Estimates, from a fitted model

For each compound: ML-estimated elastic constant C13 [GPa]; ML-estimated thermal conductivity κ [W/(m K)]
LaMn2In2: 41.2, 3.36
Ni(CO2)2: 53, 5.7
Mg0.25Ca0.75F2: 51, 4.36
Zn3C2O7: 84, 2.51
Cr9Mo4Eu0.3Pr0.7O0.84: 103, 7.3
Nb0.02V0.98Si2: 70, 19.3
F2: 2.73, 2.33
AgPtNO5: 52, 1.85
ZrCo2B2C: 157, 23.6
Zr6Ge5: 71, 10.6
Rb0.6Tl2.4Cr2Br9 (space group P63/mmc, no. 194): 9.8, 0.422
PbTe0.54Sn0.46O3: 34.0, 1.05
Se0.3Cd0.7: 40.8, 0.66
F1.75Cl0.25: 4.38, 1.33
Pr3SiW2: 47.3, 2.59
TiB1.9306Ga0.0394: 98, 90